Ti$_{3}$HfGe$_{4}$Sb$_{4}$ (Pnma, no. 62); ML-DFT-r2SCAN; mean sound speed 3.5 km s⁻¹
Mo$_{4}$HfGe$_{3}$ (P4/mmm, no. 123); ML-DFT-r2SCAN; mean sound speed 3.4 km s⁻¹
CuGd$_{2}$MgO$_{5}$ (Pnma, no. 62); ML-DFT-r2SCAN; mean sound speed 3.4 km s⁻¹
C$_{10}$H$_{14}$Cu$_{2}$I$_{2}$N$_{4}$Se$_{2}$ (P2$_{1}$/c, no. 14); ML-r2SCAN+rVV10; mean sound speed 1.8 km s⁻¹
CoTa$_{3}$P$_{6}$O$_{24}$ (P1, no. 1); ML-r2SCAN+U; mean sound speed 3.4 km s⁻¹
Zn$_{2}$Rb$_{3}$KP$_{4}$O$_{14}$ (P2$_{1}$, no. 4); ML-DFT-r2SCAN; mean sound speed 2.6 km s⁻¹
Al$_{4}$InPd$_{3}$Ba$_{2}$ (P-4m2, no. 115); ML-DFT-r2SCAN; mean sound speed 1.9 km s⁻¹
Be$_{3}$ScSb$_{4}$ (Pm-3m, no. 221); ML-DFT-r2SCAN; mean sound speed 2.1 km s⁻¹
SnTiO$_{4}$ (P2/m, no. 10); ML-r2SCAN+rVV10; mean sound speed 4.8 km s⁻¹
Ni$_{2}$V$_{2}$C (R-3m, no. 166); ML-DFT-r2SCAN; mean sound speed 4.1 km s⁻¹
magnesium germanium nitride (MgGeN$_{2}$) (Pna2$_{1}$, no. 33); ML-DFT-r2SCAN; mean sound speed 5.1 km s⁻¹
PrTa3O9 (P21/m); ML-DFT-r2SCAN; mean sound speed 3.7 km s⁻¹
Ir$_{2}$WMg (P4/mmm, no. 123); ML-DFT-r2SCAN; mean sound speed 3.1 km s⁻¹
lithium aluminum nitride (Li$_{3}$AlN$_{2}$) (I4$_{1}$/amd, no. 141); ML-DFT-r2SCAN; mean sound speed 6.8 km s⁻¹
Cr$_{3}$In$_{2}$Se$_{6}$ (C2, no. 5); ML-DFT-r2SCAN; mean sound speed 2.2 km s⁻¹
SnLa$_{8}$Ba$_{5}$Sb$_{5}$Te$_{5}$ (R3, no. 146); ML-r2SCAN+rVV10; mean sound speed 2.3 km s⁻¹
RhCoLa$_{6}$Ge$_{2}$ (R3, no. 146); ML-DFT-r2SCAN; mean sound speed 1.9 km s⁻¹
BiTi$_{3}$Dy$_{2}$Se$_{2}$O$_{8}$ (Pmma, no. 51); ML-DFT-r2SCAN; mean sound speed 3.1 km s⁻¹
Os$_{2}$Ca$_{3}$Si$_{4}$ (C2/m, no. 12); ML-DFT-r2SCAN; mean sound speed 3.4 km s⁻¹
BaCaHfO4 (P21/m); ML-DFT-r2SCAN; mean sound speed 2.3 km s⁻¹
Mo$_{6}$SmS$_{8}$ (P-1, no. 2); ML-DFT-r2SCAN; mean sound speed 3.1 km s⁻¹
VRh4Ag (F-43m); ML-DFT-r2SCAN; mean sound speed 3.4 km s⁻¹
Sc7Ta2Al7 (Fmm2); ML-DFT-r2SCAN; mean sound speed 3.9 km s⁻¹
RhCa$_{2}$NbO$_{6}$ (P2$_{1}$, no. 4); ML-DFT-r2SCAN; mean sound speed 4.4 km s⁻¹
AgLaPF (P4/nmm, no. 129); ML-DFT-r2SCAN; mean sound speed 3.1 km s⁻¹
Cu3CrTe2S2 (Cmm2); ML-DFT-r2SCAN; mean sound speed 2.1 km s⁻¹
Pd$_{3}$Al$_{7}$Sc$_{5}$Mg$_{2}$ (Pm, no. 6); ML-DFT-r2SCAN; mean sound speed 3.8 km s⁻¹
C$_{4}$H$_{6}$MgO$_{6}$ (P2$_{1}$/c, no. 14); ML-r2SCAN+rVV10; mean sound speed 3.7 km s⁻¹
Ac$_{5}$Y$_{2}$Si$_{3}$Sn$_{4}$ (I4$_{1}$/amd, no. 141); ML-DFT-r2SCAN; mean sound speed 2.4 km s⁻¹
SrBi2FeO6 (C2/m); ML-r2SCAN+U; mean sound speed 2.4 km s⁻¹
SI (C2/m, no. 12); ML-r2SCAN+rVV10; mean sound speed 1.5 km s⁻¹
Ni2Pd2GaBi (I-42d); ML-DFT-r2SCAN; mean sound speed 2.0 km s⁻¹